ML estimates (not first-principles results).

Crystal & Space group & System & Functional & Remark & Result \\
\hline
ScN & Fm-3m, cubic & (111) surface & ML-r2SCAN & - & surface energy 3.03 J/m² \\
amorphous Ni62Zr21B17 & - & - & ML-r2SCAN & a learned potential made the glass & dens. 7.95 g/cm³ \\
Nb5Po8 & C2/m & - & ML-r2SCAN+rVV10 & - & plasma energy ħω_p 1.40 eV \\
SrFeN$_4$ & I4$_1$/a, tetragonal & - & ML-r2SCAN+U & - & predicted band gap 0.36 eV \\
B–Te–Si–Zn–O glass (12.5 at.% B, 10.6 at.% Te, 9.9 at.% Si, 3.7 at.% Zn and 63.4 at.% O) & - & - & ML-r2SCAN+rVV10 & a learned potential made the glass & dens. 3.63 g/cm³ \\
single-layer SnSe$_2$/Sn(100) interface & - & - & ML-r2SCAN+rVV10 & - & rigid work of separation 0.70 J/m² \\
La$_6$AlNiSe$_7$ & P2/m, monoclinic & - & ML-r2SCAN+rVV10 & - & predicted band gap 0.00 eV \\
MnRe$_4$Mo$_7$C$_{12}$ & P2$_1$/m, monoclinic & - & ML-r2SCAN & - & modulus of rigidity 239 GPa \\
LaMg2Ni3B12 & I-4m2 & - & ML-PBEsol & - & predicted band gap 0.00 eV \\
Hf3Zr12V2Ru15Pt4 & Cmmm & - & ML-r2SCAN & - & formation energy -0.74 eV atom⁻¹ \\
SrO & Fm-3m, cubic & C at the O position & ML-r2SCAN with HSE06 band edges & further charges may be stable & E(1-/0) - E$_{VBM}$ 3.36 eV \\
P-4m2 Si3Ge(210) [diamond structure (310)] on P213 ZrOSe(110), fit 2 & - & - & ML-r2SCAN+rVV10 & this method failed a lab check & work of separation 1.29 J/m² \\